Estimates for ideal, clean interfaces

* cubic TmAu(111) on top of hexagonal MoP(10-11): ML-r2SCAN+rVV10 interfacial work of separation 3 J/m2
* orthorhombic LaYO₃(110) on top of rhombohedral RbErO₂(0001): ML-r2SCAN+rVV10 interfacial work of separation 0.6 J/m2
* Pm-3m MgPd(100) on Fm-3m Al(100): ML-r2SCAN+rVV10 interfacial work of separation 3.5 J/m2
* cubic Pb(110) on top of monoclinic CuAl(11-2): ML-r2SCAN+rVV10 interfacial work of separation 1.7 J/m2
* cubic CdS(110) on top of orthorhombic Ag₂SO₄(011): ML-r2SCAN+rVV10 interfacial work of separation 1 J/m2
* orthorhombic CaTi₂O₄(001) on top of cubic NbC(100): ML-r2SCAN+rVV10 interfacial work of separation 1.4 J/m2
* tetragonal HfSiS(001) on top of orthorhombic Ca₂Sn(100): ML-r2SCAN+rVV10 (remark: this method failed a lab check: work of separation) interfacial work of separation 0.7 J/m2
* Fm-3m Pb(111) on C2/m MgV2O6(001): ML-r2SCAN+rVV10 (remark: this method failed a lab check: work of separation) interfacial work of separation 0.4 J/m2
* trigonal TiSe₂(0001) on top of cubic SmRh(110): ML-r2SCAN+rVV10 interfacial work of separation 1.6 J/m2
* cubic YPt₂(110) on top of hexagonal Ti₃SiC₂(0001): ML-r2SCAN+rVV10 interfacial work of separation 4.4 J/m2
* tetragonal Fe₂B(101) on top of TiSi₂(010) [Fddd]: ML-r2SCAN+rVV10 interfacial work of separation 3.3 J/m2
* P4/nmm InBi(001) on Fd-3m C(110): ML-r2SCAN+rVV10 (remark: this method failed a lab check: work of separation) interfacial work of separation 1.5 J/m2
* cubic SiGe(110) on top of tetragonal Ga₂AsP(112) [zincblende (110)]: ML-r2SCAN+rVV10 interfacial work of separation 2.5 J/m2
* Fm-3m Pd(110) on Cc Cu2GeSe3(010): ML-r2SCAN+rVV10 (remark: this method failed a lab check: work of separation) interfacial work of separation 2.5 J/m2
* Cmcm SrSn(111) on Fm-3m CaS(100): ML-r2SCAN+rVV10 (remark: this method failed a lab check: work of separation) interfacial work of separation 0.6 J/m2
* trigonal Ti₂O(01-11) on top of tetragonal MgGeP₂(001): ML-r2SCAN+rVV10 (remark: this method failed a lab check: work of separation) interfacial work of separation 2.2 J/m2
* rhombohedral Ti₅Al₂C₃(0001) on top of orthorhombic Pd₃S(111): ML-r2SCAN+rVV10 interfacial work of separation 4.5 J/m2
* R-3c LaCuO3(01-12) on Fm-3m Au(100): ML-r2SCAN+rVV10 interfacial work of separation 1.6 J/m2
* Pm-3m LaZn(110) on Im-3m Mo(110): ML-r2SCAN+rVV10 interfacial work of separation 3.1 J/m2
* cubic Nb₃Te(111) on top of cubic HoMg(100): ML-r2SCAN+rVV10 interfacial work of separation 2.9 J/m2
* hexagonal FeSn(0001) on top of hexagonal Ti₂AlN(0001): ML-r2SCAN+rVV10 interfacial work of separation 4.4 J/m2
* cubic Ta(100) on top of monoclinic NbSe₃(001): ML-r2SCAN+rVV10 interfacial work of separation 3.2 J/m2
* monoclinic GeS₂(001) on top of rhombohedral MgAl₂Se₄(0001): ML-r2SCAN+rVV10 interfacial work of separation 0.2 J/m2
* R-3m RbSmSe2(10-14) on Fd-3m Ag2MoO4(110): ML-r2SCAN+rVV10 interfacial work of separation 1 J/m2